Estimates, from a fitted model

compound | ML-estimated band gap E_g [eV]
GdCo3.2Cd0.8B3O10 3.2
K0.08Na0.92Br [Fm-3m] 6.9
SmIO 4.3
Al0.82Y0.18N 4.6
Sn0.8Ge0.2Se2 1.6
BiSCl0.55I0.45 1.7
CsPbEuNb3O10 2.4
Er(InTe2)3 0.78